Surrogate-model predictions

zinc-blende GaSb, S in place of one Sb atom beside Hf at a Ga site by ML-HSE06 -> binding energy (Fermi level at the valence band's top) -0.03 eV
α-Al2O3, F_O-Cu_i complex by ML-HSE06 -> binding energy (positive if they attract) (between neutral defects) 3.06 eV
silicon, complex of a Cu interstitial and an O atom at an interstitial site by estimated HSE06 -> binding energy with the Fermi level at the conduction band's bottom 0.24 eV
wurtzite AlN (space group P63mc), Be_Al-Cl_N pair by estimated HSE06 -> association energy for Be_Al(-1) + Cl_N(+2) → Be_Al–Cl_N(+1) 2.26 eV
germanium, C_Ge-F_Ge complex by surrogate HSE06 -> fixed-charge binding energy for C_Ge(0) + F_Ge(-1) + 2 e⁻ → C_Ge–F_Ge(-3) 0.93 eV
4H-SiC, B_Si substitution next to a Cr_C substitution by estimated HSE06 -> energy released by the reaction B_Si(-1) + Cr_C(+2) → B_Si–Cr_C(+1) 2.54 eV
h-BN (space group P63/mmc), nearest-neighbour pair of the Sn-on-B substitution and Ga occupying one B site by ML-predicted HSE06 -> binding energy (positive if they attract) (Ga_B(0) + Sn_B(-1) → Ga_B–Sn_B(-1)) 0.34 eV
wurtzite GaN (space group P63mc), Zr_Ga-Zr_Ga complex by ML-predicted HSE06 -> stabilization energy of the pair in Zr_Ga(+1) + Zr_Ga(+1) + 2 e⁻ → Zr_Ga–Zr_Ga(0) -0.08 eV
crystalline InGaZnO4, with Ga and Zn ordered in rows, Re on the Ga sublattice paired with the F-on-O substitution at nearest-neighbour distance by ML-estimated HSE06 -> energy gain upon F_O(+1) + Re_Ga(+3) → F_O–Re_Ga(+4) -1.17 eV
C (space group Fd-3m), first-neighbour pair formed by substitutional Sb on the C site and Se occupying one C site by estimated HSE06 -> fixed-charge binding energy for Sb_C(+1) + Se_C(0) + 2 e⁻ → Sb_C–Se_C(-1) 0.21 eV
monoclinic HfO2 (space group P21/c), F at an interstitial site in the first coordination shell of La occupying one Hf site by surrogate HSE06 -> binding energy associated with La_Hf(0) + F_i(+1) → La_Hf–F_i(+1) 1.68 eV
zinc-blende GaAs (space group F-43m), Re substituting for Ga beside F in place of one As atom by ML-HSE06 -> pair binding energy (F_As(0) + Re_Ga(-1) + e⁻ → F_As–Re_Ga(-2)) 1.06 eV
fluorite CeO2, Ba in place of one Ce atom paired with a Ge atom occupying a Ce site by ML-estimated HSE06 -> binding energy (positive if they attract) (between neutral defects) 1.05 eV
tetragonal rutile SnO2, C on Sn's site next to Zr on Sn's site by ML-HSE06 -> binding energy for C_Sn(+1) + Zr_Sn(0) → C_Sn–Zr_Sn(+1) 0.61 eV
CaF2 (space group Fm-3m), F vacancy beside substitutional Be on the Ca sublattice by ML-HSE06 -> reaction energy gain for Be_Ca(0) + v_F(+1) → Be_Ca–v_F(+1) 0.45 eV
cubic CdTe, Ba on Cd's site next to F on Te's site by ML-HSE06 -> binding energy, neutral complex from neutral partners 0.76 eV
alpha-quartz silica (space group P3_221), interstitial oxygen adjacent to vanadium at an interstitial site by ML-estimated HSE06 hybrid DFT -> E_bind for n-type limit, EF = Ec (positive means attraction) 0.2 eV
sphalerite ZnSe, substitutional Al on the Zn sublattice next to a C_i interstitial by surrogate HSE06 -> binding energy (positive if they attract) (Al_Zn(+1) + C_i(-1) → Al_Zn–C_i(0)) 0.89 eV
tungstenite (WS2) (space group P63/mmc), substitutional Be on the W sublattice next to Sr in place of one W atom by ML-predicted HSE06 -> energy gain upon Be_W(-2) + Sr_W(-1) → Be_W–Sr_W(-3) 0.66 eV
beta-Ga2O3 (space group C2/m), single Cl atom replacing O paired with substitutional Li on the Ga site at nearest-neighbour distance by estimated HSE06 -> complex binding energy, Cl_O(+1) + Li_Ga(0) → Cl_O–Li_Ga(+1) 1.2 eV
hafnon, HfSiO4, first-neighbour pair formed by an interstitial N atom and one Mg atom in place of a host Hf atom by ML-HSE06 -> charge-conserving binding energy for Mg_Hf(-2) + N_i(-1) → Mg_Hf–N_i(-3) -0.65 eV
c-In2O3, C_O-Ca_In pair by surrogate HSE06 -> binding energy of the complex formed via C_O(+2) + Ca_In(-1) → C_O–Ca_In(+1) 1.18 eV
rhombohedral LaAlO3, As substituting for Al paired with Ca substituting for La by ML-estimated HSE06 -> fixed-charge binding energy for As_Al(+2) + Ca_La(-1) → As_Al–Ca_La(+1) 0.39 eV
quartz-type GeO2, La on Ge's site next to P on Ge's site by surrogate HSE06 -> pair binding energy (La_Ge(+1) + P_Ge(+1) → La_Ge–P_Ge(+2)) 0.36 eV